Properties predicted by machine learning for materials that may not exist (not calculations):

At the ML-DFT-r2SCAN level, the (11-2) surface of Ce3PrRu4Rh6 (space group C2/m) shows an adsorption energy E_ads of H at the r2SCAN level of -0.97 eV.

At the ML-DFT-r2SCAN level, indium in platinum at 450 K shows a ΔG_seg (bulk → GB) of -0.20 eV.

At the ML-DFT-r2SCAN level, In3As2Pd16Au (space group C2, #5) shows a heat of formation of -0.39 eV per atom.

At the ML-DFT-r2SCAN level, an amorphous SiO2/HfO2 stack with an oxide layer whose cations are 50% holmium and 50% tungsten (remark: a learned potential made the glass; this method failed a lab check; the HfO2 is largely crystalline) shows a threshold voltage shift of -0.187 V.